{"formula": "Ho2LaHfW8", "sg": "P6/mmm", "xc": "ML-PBEsol", "bulk modulus [GPa]": 174}
{"formula": "SnIn31As31S", "sg": "R3m", "xc": "ML-r2SCAN+rVV10", "enthalpy of formation [eV atom⁻¹]": -0.33}
{"formula": "InGaP2 with a Hf0.8Ga0.2O1.9 overlayer", "xc": "ML-r2SCAN with hybrid band edges", "remark": "a learned potential made the glass; this method failed a lab check", "conduction-band edge of Hf0.8Ga0.2O1.9 above that of InGaP2 [eV]": 1.82}
{"formula": "non-crystalline Te56Se21Si13Ge10", "xc": "ML-HSE06", "remark": "a learned potential made the glass", "predicted electronic gap not counting tail states [eV]": 1.58}